Rough figures, taken from calculations and perturbed at random

{"formula": "wurtzite AlN", "case": "S-on-N substitution paired with a single Ga atom replacing Al at nearest-neighbour distance", "xc": "approximate HSE06", "transition level below conduction band (0/-1) [eV]": 0.26}
{"formula": "InGaZnO4", "sg": "P2/m", "case": "H_i-O_i complex, an ordered alloy", "xc": "approximate HSE06", "depth of the +1/-1 level below the CBM [eV]": 0.69}
{"formula": "monoclinic HfO2", "case": "complex of Ba at a Hf site and a W_Hf substitution", "xc": "approximate HSE06", "+1/0 thermodynamic level below the CBM [eV]": 4.74}
{"formula": "α-quartz SiO2", "sg": "P3221", "case": "B on Si's site next to Ge on Si's site", "xc": "approximate HSE06", "charge transition level (+1/0) below the conduction band minimum [eV]": 7.33}
{"formula": "alpha-Al2O3", "sg": "R-3c", "case": "nearest-neighbor pair of Y replacing an Al atom and a F_O substitution", "xc": "approximate HSE06", "remark": "some electrons of F_O–Y_Al(-2) may be the host's own", "E_C − ε(-1/-2) [eV]": 0.68}
{"formula": "monoclinic ZrO2", "case": "Al on Zr's site next to C on O's site", "xc": "approximate HSE06", "remark": "the host may rearrange around Al_Zr–C_O(+5); Al_Zr–C_O(+5) may not be converged", "charge transition level (+5/+3) below the conduction band minimum [eV]": 2.57}